Approximate values: calculated results with some random noise added.

With approximate r2SCAN+rVV10 with HSE06 band edges, the electron barrier from HfSe2 into HfSe3 for HfSe3 on HfSe2 is 0.2 eV.
According to approximate r2SCAN meta-GGA, the substitutional impurity energy on the silicon site in the bulk region of Si0.75Ge0.25, referenced to the principal interface site for substitutional Tl on Ge or Si sites at the Si0.75Ge0.25/Si(001) interface (1.69×10¹⁴ cm⁻²) (remark: the alloy is an ordered stand-in) equals about -0.04 eV.
For an oxygen–hafnium divacancy (V_{O}–V_{Hf}) in HfSiO4 (I4_1/amd) (remark: the host may rearrange around v_Hf–v_O(+2)), the metastable E_CBM - E(+2/+1) expected from approximate HSE06 hybrid DFT is 6.31 eV.
The approximate r2SCAN+rVV10 with HSE06 band edges result for the hole barrier from ZnPS3 into antimonene of antimonene on ZnPS3 (remark: this method failed a lab check: barrier for holes) is about -1.9 eV.
For reference, the approximate r2SCAN meta-GGA Em (3D) for Co migration by the interstitial mechanism in GaP (F-43m, zinc-blende, charge +1, unpaired electrons: 2) is 0.4 eV.
Approximate PBE0 E(-2/-4) - E_VBM for the P-Al pair (P_{Si}–Al_{Si}) in hafnon (HfSiO4) (remark: Al_Si–P_Si(-2) has rearranged away from the named sites; Al_Si–P_Si(-4) has rearranged away from the named sites; some electrons of Al_Si–P_Si(-4) may be the host's own): about 7.05 eV.
The approximate HSE06 hybrid DFT value of the Em (3D) for diffusion of the Sn_{Al}-V_{Al} complex in AlAs (-2 charge state) is about 2.3 eV.
Result for Sb-doped a-Ti0.50Si0.50/Si contact sample 11 (dopant on Si site 4, layer 2, coordination: 3 Ti + 2 Si), approximate HSE06 (Ansatz, unrelaxed, k points: 2, spin: True, spin orbit: False) level, shift in the Schottky barrier for electrons: about -0.1 eV.
Checked the approximate r2SCAN meta-GGA free energy change per solute atom on segregation from the bulk to grain boundaries for As in Co at 900 K and got -0.7 eV.
Question: For the interface of Ge with SiSn (6.25% Sn) grown on Si(001), what is the electron barrier from Ge into Si0.9375Sn0.0625 in approximate HSE06 + SOC? Answer: about -0.24 eV.
The entry for the Mg-B pair (Mg_{Ga}–B_{Ga}) in GaN records the approximate HSE06 hybrid DFT association energy for neutral defects (isolated defects minus complex) as about 0.45 eV.
